Task: estimate the ML-r²SCANh result for MgIn2Te4 (magnesium indium telluride) (I-4, no. 82).
Answer: ε(0) 9.9

Task: estimate the ML-r²SCAN with HSE06 band edges result for substitutional Y on the Lu site (Y_Lu) in Lu3Ga5O12 garnet (Δμ at the growth limit of lowest defect ΔHf) (remark: further charges may be stable).
Answer: defect formation energy E^f for a mid-gap Fermi level -0.03 eV

Task: estimate the ML-r²SCAN+rVV10 result for Zn(0001) on MgF2(100) (remark: this method failed a lab check).
Answer: W_sep 0.24 J m-2

Task: estimate the ML-r2SCAN meta-GGA result for BaTi(PO3)2 (C2/c, no. 15) (evaluated at temperature T = 300 K).
Answer: monoisotopic lattice thermal conductivity 2.14 W m-1 K-1

Q: What does ML-r2SCAN meta-GGA give for NaAgNpTe3 (P21/m)?
A: The effective mass of electrons is 7.4 m_0.

Task: estimate the ML-r2SCAN meta-GGA result for Tm10Bi8O27 (P1, no. 1).
Answer: r2SCAN-calculated ε_inf 4.66

Q: What does ML-r²SCAN+rVV10 give for RbPb2NpBr8 (P2/m)?
A: The effective mass of electrons is 15.4 m_0.

Q: What does ML-r²SCAN+rVV10 give for amorphous P84Hf16 oxide (remark: a learned potential made the glass)?
A: The density is 3.26 g cm⁻³.

Q: What does ML-r²SCAN+rVV10 give for CuZn(110) on SnO(001) (remark: this method failed a lab check)?
A: The W_sep is 0.92 J m-2.

Q: What does ML-r²SCAN+rVV10 with HSE06 band edges give for CaPtF6(10-11)/Te(10-10), lattice match 2?
A: The hole barrier from the film into the substrate is -3.56 eV.

Task: estimate the ML-r²SCAN+D4 result for the (0001) surface of AlHfTe3Cl (P-3m1).
Answer: surface energy per unit area 0.06 J m-2

Task: estimate the ML-r2SCAN meta-GGA result for Co4Cu2Ni2Pd (Cmmm, no. 65).
Answer: plasma frequency 5.97 eV

Task: estimate the ML-r2SCAN meta-GGA result for a neutral B vacancy in YHf2B6 (P6/mmm) (B-rich).
Answer: E_f 3.09 eV

Task: estimate the ML-HSE06 hybrid DFT result for double perovskite Ba2MgTeO6(100) (from the bulk band edges).
Answer: ionization potential 4.96 eV

Task: estimate the ML-r²SCAN+rVV10 result for FrLi2TaS4 (I-42m, no. 121).
Answer: hole effective mass 1.75 m_0

Task: estimate the ML-r²SCAN, averaged at 300 K, over all directions result for PbSe4O9 (P2/c, no. 13).
Answer: direction-averaged hole mass 3.6 m_0

Q: What does ML-HSE06 with spin–orbit coupling give for the In0.375Ga0.625As0.375P0.625–AlxGa1−xAs (x = 0.0625) heterointerface, strained to GaAs (001) (remark: this method failed a lab check)?
A: The electron barrier from the first layer into the second layer is 0.02 eV.

Task: estimate the ML-r2SCAN meta-GGA result for Li(SeO3)F (Pnma, no. 62) (evaluated at temperature T = 300 K).
Answer: monoisotopic lattice thermal conductivity 1.42 W m-1 K-1

Q: What does ML-r²SCAN+U give for CuAmO2 (R-3m, no. 166)?
A: The predicted band gap is 0.35 eV.

Task: estimate the ML-r²SCAN with HSE06 band edges result for ZrNi2Ga on ZnO(0001) (remark: this method failed a lab check).
Answer: n-type Schottky barrier height -0.87 eV

Q: What does ML-r²SCAN+rVV10 with HSE06 band edges give for AgGaSe2(101)/Si2N2O(100)?
A: The hole barrier from the film into the substrate is 2.01 eV.

Task: estimate the ML-r2SCAN meta-GGA result for HfRh3 on 3C-SiC(001).
Answer: interface energy per unit area 1.44 J m-2

Q: What does ML-r2SCAN meta-GGA give for Al6Ge5 (R-3c)?
A: The average linear thermal expansion coefficient at 300 K is 8.8 ×10⁻⁶ K⁻¹.

Q: What does ML-r2SCAN meta-GGA give for a-Y0.56Zr0.35W0.09 (remark: a learned potential made the glass)?
A: The formation energy per atom is 0.22 eV per atom.

Q: What does ML-r²SCAN with HSE06's shift give for melt-quenched amorphous Te0.85P0.15 (remark: a learned potential made the glass; this method failed a lab check)?
A: The predicted Eg (Tauc) is 0.48 eV.

Task: estimate the ML-r²SCAN+rVV10 with HSE06 band edges result for SnSe2(0001)/YCuS2(001).
Answer: hole barrier from the film into the substrate -0.24 eV

Q: What does ML-r²SCAN+rVV10 give for bilayer LaOI (remark: this method failed a lab check)?
A: The work of separation W_sep is 0.257 J m-2.

Task: estimate the ML-r2SCAN meta-GGA result for dilute-limit Rh incorporation in Re (rhenium) (P63/mmc, no. 194).
Answer: ΔH_sol (elemental solute reference) -0.47 eV

Q: What does ML-r²SCAN with HSE06 band edges give for substitutional Ho on the Ca site (Ho_Ca) in CaAl2O4 (monocalcium aluminate) (P21/c, no. 14) (Δμ at the growth limit of lowest defect ΔHf) (remark: further charges may be stable)?
A: The defect formation energy E^f for a mid-gap Fermi level is -0.99 eV.

Task: estimate the ML-r2SCAN meta-GGA result for Nb3Sb(AsO4)6 (R3, no. 146).
Answer: ε(0) 16.6

Task: estimate the ML-r2SCAN meta-GGA result for Ca4Ni3Tl (Pmm2, no. 25).
Answer: plasma frequency 3.05 eV

Task: estimate the ML-r²SCAN+rVV10 result for ZnAgSb (I-4c2, no. 120).
Answer: bulk modulus 72 GPa